compound, symmetry, system, theory, remark, result
amorphous Ta86Y14 oxide, -, -, an ML model of a learned potential, -, density ρ 6.09 g cm⁻³
La5Zn2Te, I4/mcm, "La migration by the interstitial mechanism, path: the easiest", ML-r2SCAN on a learned potential's paths, -, migration energy 0.26 eV
W(110)/PbWO4(101), -, -, ML-r2SCAN+rVV10 with HSE06 band edges, -, Schottky barrier height for electrons 1.60 eV
TaW/a-ZrO2, -, -, ML-r²SCAN, a learned potential made the glass; this method failed a lab check, effective work function 3.97 eV
CaZn3Ti4O12, Im-3, -, ML-r2SCAN+U, -, predicted E_g 2.57 eV
MgOsO3, #65, -, ML-r²SCAN, -, E_f -1.70 eV/atom
yttrium oxysulphide, #164, -, ML-r²SCAN, without LO-TO splitting, maximum zone-center phonon frequency (no LO-TO splitting) 472 1/cm
Fe42Co29Ta15Cr14 glass (at.%), -, -, ML-r²SCAN, a learned potential made the glass, formation energy E_f 0.16 eV/atom
Al2Si2O7, #43, -, ML-r²SCAN, -, modulus of elasticity in shear 90 GPa
AgGeSbS3, P21/c, (001) surface, ML-r2SCAN+rVV10, -, ionization potential 5.48 eV
TiTa3C, I-4, "Ti and Ta on each other's sites, charge: 0", ML-r²SCAN, -, defect formation energy E_form of a closely spaced antisite pair 0.00 eV
Zr3S4, R-3m, -, ML-r2SCAN+rVV10, -, predicted E_g 0.00 eV
Zr2Si3, #43, -, ML-r²SCAN, -, plasma frequency 2.41 eV
beryllia, #186, -, ML-r2SCANh, -, static dielectric constant κ 6.6
TlLu2F7, P-1, -, ML-r2SCAN+rVV10, -, modulus of elasticity in shear 30.1 GPa
Zr3IrC, Cmcm, -, ML-r²SCAN, -, resistivity ρ at 300 K 70 micro-ohm cm
K/α-Ga2O3(11-20), -, -, ML-r²SCAN, -, interface energy E_int -1.00 J/m^2
"amorphous In2O3–GeO2–Al2O3 (57.3 mol% In2O3, 29.1 mol% GeO2, 13.7 mol% Al2O3)", -, -, ML-r2SCAN with HSE06's shift, a learned potential made the glass; this method failed a lab check, predicted Tauc band gap 2.59 eV
CoSi(100) (P2_13) contact to LiCl(100) (Fm-3m), -, -, ML-r2SCAN+rVV10 with HSE06 band edges, this method failed a lab check, Schottky barrier height for electrons 3.66 eV
Fe44Co36Hf20 glass (at.%), -, -, ML-r²SCAN, a learned potential made the glass, formation energy E_f -0.03 eV/atom
Ti3Rh5/α-Ga2O3(0001), -, -, ML-r²SCAN, -, interface energy E_int 0.00 J/m^2
Sc5SiSe4, I4/m, "neutral Se vacancy, Se-rich", ML-r²SCAN, -, formation enthalpy 4.27 eV
Ti8CuB3, #123, -, ML-r²SCAN, -, bulk modulus K 151 GPa
amorphous Si89Zr11 oxynitride with 79% N, -, -, ML-r2SCAN+rVV10, a learned potential made the glass, density ρ 3.28 g cm⁻³